Estimated by a model fitted to DFT

We ran ML-r2SCAN on Mn on Zn moving with a neighbouring V_Zn, q = -2 in ZnSe (zinc-blende) and found that its migration barrier is 1.32 eV.
When the C interstitial in the first coordination shell of substitutional Al on the Ga site in wurtzite GaN is calculated with estimated HSE06, the binding energy of the pair in charge state 0 is 0.22 eV.
We ran estimated HSE06 on one C atom in place of a host Ge atom adjacent to Mn occupying one Ge site in diamond-cubic Ge and found that its charge-conserving binding energy for C_Ge(0) + Mn_Ge(0) → C_Ge–Mn_Ge(0) is 0.47 eV.
When the Re_Mo substitutional defect as a nearest neighbour of the Ti-on-Mo substitution in bulk 2H-MoS2 is calculated with estimated HSE06, the binding energy with pair and constituents neutral is 1.28 eV.
We ran ML-HSE06 on Cl_O + V_O complex [+3] in Sc2O3 (Ia-3) (bixbyite) and found that its hopping barrier for long-range diffusion is 1.61 eV.
We ran ML-predicted HSE06 on a single Al atom replacing Ga and the N_O substitutional defect side by side in beta-Ga2O3 (C2/m) and found that its binding energy for Al_Ga(0) + N_O(0) → Al_Ga–N_O(0) is -0.21 eV.
When Re substituting for Hf paired with an extra, interstitial H atom in Hf0.5Zr0.5O2 in hafnia's polar orthorhombic form, with Hf and Zr in alternate (001) planes is calculated with ML-estimated HSE06 (remark: shallow levels aren't counted), the ε(-3/-4) − E_V is 5.22 eV.
We ran ML-r2SCAN on the Br interstitial carrying total charge +1 in zinc-blende GaSb and found that its hopping barrier for long-range diffusion is 1.06 eV.
We ran ML-estimated HSE06 on the As interstitial [-1] in diamond and found that its migration barrier is 5.13 eV.
We ran surrogate HSE06 on Al substituting for Si and substitutional Y on the Si site on neighbouring sites in α-quartz SiO2 (P3221) and found that its binding energy associated with Al_Si(-1) + Y_Si(-1) → Al_Si–Y_Si(-2) is -1.18 eV.
We ran ML-HSE06 on Ta on Ce's site next to interstitial O in cubic CeO2 (remark: shallow levels aren't counted) and found that its transition level for -1/-2 relative to the VBM is 3.49 eV.
When Na on Ga's site next to Sc on In's site in InGaZnO4 (P2/m) (an ordered alloy) is calculated with estimated HSE06, the energy lowering upon pairing, Na_Ga(+1) + Sc_In(0) → Na_Ga–Sc_In(+1) is 0.23 eV.